Estimates for ideal, clean interfaces

With ML-r2SCAN+rVV10, we obtain for Pnma Ni$_2$Si(100) deposited on Pm-3m YPd$_3$(100) a work of separation W$_{sep}$ of 3.7 J m⁻².
Calculations on the Pb(111)–Nb$_2$O$_5$(110) (B-type pentoxide type) interface with ML-r2SCAN+rVV10 (remark: this method failed a lab check: a work of adhesion's change between two substrates) yield a work of separation W$_{sep}$ of 0.52 J m⁻².
With ML-r2SCAN+rVV10, we obtain for Pm-3n V3Si(111) on Im-3m Na(111) a work of separation W$_{sep}$ of 1.25 J m⁻².
Calculations on Au(001) on HfN(110) (rock salt structure) with ML-r2SCAN+rVV10 (remark: this method has passed no lab check, and failed one on pairs that react) yield a work of separation W$_{sep}$ of 3.05 J m⁻².
With ML-r2SCAN+rVV10, we obtain for P4/nmm PrOI(001) deposited on I-42m Cu$_2$ZnGeSe$_4$(001) a work of separation W$_{sep}$ of 0.34 J m⁻².
Calculations on Pm-3m ZrRh$_3$(110) deposited on R3m NiS(10-11) with ML-r2SCAN+rVV10 yield a work of separation W$_{sep}$ of 2.95 J m⁻².
Calculations on Cmcm Pd$_3$Te$_2$(110) deposited on Fm-3m CeO$_2$(111) with ML-r2SCAN+rVV10 (remark: this method failed a lab check: work of separation) yield a work of separation W$_{sep}$ of 0.83 J m⁻².
With ML-r2SCAN+rVV10, we obtain for P63/m Nb3S4(10-10) on Pm-3m TmIn3(100) a work of separation W$_{sep}$ of 1.73 J m⁻².
With ML-r2SCAN+rVV10, we obtain for Cmc21 Ca3Ti2O7(110) on F-43m ZnSe(110) a work of separation W$_{sep}$ of 0.64 J m⁻².
With ML-r2SCAN+rVV10, we obtain for Fm-3m TiC(100) deposited on I4/mmm HfH$_2$(112) a work of separation W$_{sep}$ of 2.53 J m⁻².
Calculations on Im-3m Mo(111) deposited on Pm-3m MgPd(100) with ML-r2SCAN+rVV10 yield a work of separation W$_{sep}$ of 3.76 J m⁻².
Calculations on Pm-3m CoGa(110) deposited on P6$_3$/mmc C(0001) with ML-r2SCAN+rVV10 yield a work of separation W$_{sep}$ of 0.35 J m⁻².